Estimates, from a fitted model

Similarly, the ML-estimated thermal conductivity of Li₂CsI₃ is 0.23 W/(m K).
Similarly, the ML-estimated thermal conductivity of Mg₀.₃Zn₀.₇Se is 2.3 W/(m K).